A fitted model's guesses for real and hypothetical materials (not simulated directly)

* CdCl2 (cadmium(II) chloride) (I-43m, cubic), Cl_i diffusion, ion charge: -1, path: the easiest: ML-r2SCAN on a learned potential's paths migration barrier 0.27 eV
* O14 Sc3 Sn4 Tl1 (R-3m, rhombohedral): ML-r²SCAN predicted band gap 2.34 eV